Source of all values: a machine-learned model estimating the named method's output, not calculations or measurements. Some random noise has been added.

Based on estimated HSE06, the pairing energy for neutral defects (isolated defects minus complex) for the Cl-O pair (Cl_{O}–O_{i}) in hafnium orthosilicate (HfSiO4) (I41/amd) is estimated at 3.0 eV.
With exchange and correlation described by estimated HSE06, the binding energy of the complex (positive if bound) for neutral pair from neutral constituents for an interstitial Al atom neighboring Au incorporated on the B sublattice in zinc blende BN is 4.78 eV.
Result for one C atom in an interstitial position at the Al/Ge(100) interface (remark: an idealized interface), estimated r2SCAN level, interface segregation energy: -3.5 eV.
For the S vacancy and one C atom in place of a host S atom side by side in WS2 monolayer, we find the estimated HSE06 neutral-pair binding energy (positive when the pair is more stable than its separate neutral parts) to be 0.4 eV.
Within the estimated r2SCAN approximation, the relaxed work of separation (impurity left on the energetically preferred surface) for the interface between Cu(111) and RhSi(001) containing 12.6 atoms/nm² of Zr (remark: not checked against measurements) takes the value about 3.1 J/m².
The estimated r2SCAN value of the bulk-to-interface transfer energy (dopant energy at the best interface site minus that in the semiconductor) for interstitial B at the boundary between SiGe(100) and a film of Lu (remark: an idealized interface) is -2.78 eV.
For reference, the estimated HSE06 pairing energy for neutral defects (positive if bound) for Cd on B's site next to Hf on B's site in cubic BAs (F-43m) is 1.7 eV.
At the estimated r2SCAN level, the minimum segregation energy (interface minus semiconductor interior, at the most favourable site) for Ga occupying one Si site at the interface between Mo3P (relaxed from COD 4333614) and Si(111) (remark: an idealized interface) is about -0.61 eV.
